# Surrogate-model predictions for known or invented materials (not simulated directly)

ML-hybrid DFT (HSE06) gives Al at the Mg position (Al_Mg) in Hg3MgS4 (P-43m, cubic) (remark: further charges may be stable) an ε(+1/0) − Ev of 1.36 eV.
ML-hybrid DFT (HSE06) gives Cl at the O position (Cl_O) in CaMoO4 (I41/a, tetragonal) (remark: further charges may be stable) an ε(+1/0) − Ev of 3.24 eV.
ML-DD-RSH-CAM predicts that Sb on P's site in Sr3SbP3 (Pnma) (remark: further charges may be stable) has an ε(+1/0) − Ev of 0.20 eV.
ML-r²SCAN with HSE06 band edges predicts that Er on Ba's site in Ba2GaNbO6 (Fm-3m) (remark: further charges may be stable; 4f levels left out) has an ε(+1/0) − Ev of 4.01 eV.
ML-r²SCAN+rVV10 with HSE06 band edges gives Cl at the S position (Cl_S) in SSr (Fm-3m, cubic) (remark: further charges may be stable) an ε(+1/0) − Ev of 3.42 eV.
ML-r²SCAN with HSE06 band edges predicts that a H interstitial (H_i) in HfS2 (Fd-3m, cubic) (remark: further charges may be stable) has an ε(+1/0) − Ev of 1.41 eV.
ML-r²SCAN with HSE06 band edges predicts that a Sn antisite on the Ge site (Sn_Ge) in Ge8Na15PSn (P321, trigonal) (remark: further charges may be stable) has an ε(+1/0) − Ev of 0.08 eV.
ML-r²SCAN with HSE06 band edges gives Al at the Zn position (Al_Zn) in OPYZn (P4/nmm, tetragonal) (remark: further charges may be stable) an ε(+1/0) − Ev of 1.86 eV.